Neural-network predictions for possibly hypothetical materials (not first-principles results).

At the ML-r2SCAN level, ScRhAl4 (Pmma) shows an ε_2 at 2 eV excluding the intraband (Drude) term of 30.8.

At the ML-r2SCAN level, La2ZrAlIn6Pd5 (No. 191) shows an ε_2 at 2 eV excluding the intraband (Drude) term of 18.4.

According to ML-r2SCAN, Nb2Cr8GePd (F-43m) has an ε_2 at 2 eV excluding the intraband (Drude) term of 36.9.

At the ML-r2SCAN level, MnAl4Re3Mo10Ru2 (P-1) shows an ε_2 at 2 eV excluding the intraband (Drude) term of 31.7.

At the ML-r2SCAN level, La12MoC7 (No. 148) shows an ε_2 at 2 eV excluding the intraband (Drude) term of 13.7.

At the ML-r2SCAN level, Y2CoZnC (No. 123) shows an ε_2 at 2 eV excluding the intraband (Drude) term of 15.8.

According to ML-r2SCAN, O2RhSi (No. 38) has an ε_2 at 2 eV excluding the intraband (Drude) term of 3.83.

At the ML-r2SCAN level, Zr14ScIn4N5 (No. 225) shows an ε_2 at 2 eV excluding the intraband (Drude) term of 19.1.

At the ML-r2SCAN level, Zr9Zn24BC (No. 10) shows an ε_2 at 2 eV excluding the intraband (Drude) term of 21.9.

According to ML-r2SCAN, CrMnSn (No. 156) has an ε_2 at 2 eV excluding the intraband (Drude) term of 17.0.

According to ML-r2SCAN, ScPd8Co2 (No. 71) has an ε_2 at 2 eV excluding the intraband (Drude) term of 24.1.

According to ML-r2SCAN, TiPbSi (No. 187) has an ε_2 at 2 eV excluding the intraband (Drude) term of 22.0.

At the ML-r2SCAN level, Sc5Pd4Ir (No. 123) shows an ε_2 at 2 eV excluding the intraband (Drude) term of 6.33.

According to ML-r2SCAN, SrLiZnIrPd (P2/m) has an ε_2 at 2 eV excluding the intraband (Drude) term of 15.7.

According to ML-r2SCAN, Ba3TiInRh4Au8 (No. 65) has an ε_2 at 2 eV excluding the intraband (Drude) term of 18.4.

At the ML-r2SCAN level, Zr2Ti2C3 (No. 12) shows an ε_2 at 2 eV excluding the intraband (Drude) term of 14.1.